# Learned estimates of DFT results for real and hypothetical materials (not simulated directly)

With an ML model of an optimally tuned hybrid, we obtain for Sc6Cu5Bi4O20 (P4_2/nmc, no. 137) a predicted band gap of 2.6 eV. Calculations on 6H-SiC(0001) covered by Sc5Si3 with ML-r²SCAN yield a γ_int of 1.6 J m-2.